Crystal & Method & Remark & Work of separation [J/m²] \\
\hline
MgTiO₃ (011̄2)/cubic CdS (100) interface & ML-r2SCAN+rVV10 & this method failed a lab check & 0.83 \\
CeO₂ (111)/Nb₃Te₄ (101̄0) interface & ML-r2SCAN+rVV10 & this method failed a lab check & 1.42 \\
NaCl (100)/InGaSb₂ (001) [zincblende (100)] interface & ML-r2SCAN+rVV10 & this method failed a lab check & 0.26 \\
RuIn₃ (101)/IrF₃ (101̄4) interface & ML-r2SCAN+rVV10 & this method failed a lab check & 2.74 \\
SrGa₄ (112)/Cu₂ZnGeSe₄ (001) interface & ML-r2SCAN+rVV10 & this method failed a lab check & 0.97 \\
Sc₃InN (111)/Pd₂Ge (101̄1) interface, coincidence cell 2 & ML-r2SCAN+rVV10 & this method failed a lab check & 3.49 \\
CdTe (110)/cubic C (111) interface & ML-r2SCAN+rVV10 & this method failed a lab check & 1.87 \\
Fm-3m TiN(100) on F-43m AlP(110), fit 2 & ML-r2SCAN+rVV10 & this method failed a lab check & 0.84 \\